Estimates from a network trained on simulations for materials that may not exist (not calculations):

[ML-r²SCAN+U] MnAlSO4 in Imma, at 300 K: median heat-carrier lifetime = 9.6 ps